Estimated by a model fitted to DFT

Task: estimate the ML-HSE06 result for the B_C-H_i complex in C in Fd-3m (remark: shallow levels aren't counted).
Answer: distance of the 0/-1 level below the conduction band 1.48 eV

Task: estimate the ML-estimated HSE06 result for B on Al's site next to Ca on Al's site in α-Al2O3 (remark: shallow levels aren't counted).
Answer: E_C − ε(-1/-3) 0.37 eV

Task: estimate the ML-predicted HSE06 result for the Na_i-Ni_i complex in anatase TiO2 (remark: shallow levels aren't counted).
Answer: ε(+2/+1) measured down from the conduction band edge 0.51 eV

Q: What does estimated HSE06 give for a complex of a V_O vacancy and a sodium atom at an interstitial site in polar orthorhombic HfO2 (remark: shallow levels aren't counted)?
A: The charge transition level (0/-1) below the conduction band minimum is 1.06 eV.

Task: estimate the ML-HSE06 result for germanium on the silicon site next to a manganese atom at an interstitial site in 4H-SiC (remark: shallow levels aren't counted).
Answer: +1/0 level below the conduction band minimum 1.1 eV

Q: What does ML-estimated HSE06 give for Sc at a site normally held by Ge and F at an interstitial site on neighbouring sites in rutile GeO2 (remark: shallow levels aren't counted)?
A: The -1/-2 thermodynamic level below the CBM is 2.12 eV.